Formula, Space group, Functional, Result
NaMo(PbO4)2, C2/m, ML-r2SCAN+U and HSE06, ionic permittivity 15.4
CaGa4BIr3Rh2, Pmmn, ML-r2SCAN, interband ε2 (1.5 eV) 21.2
Pd3Au3Te8, R-3m, ML-r2SCAN, interband ε2 (1.5 eV) 23.0
Sn6VB4, Cmcm, ML-r2SCAN, Curie Weiss temperature -11 K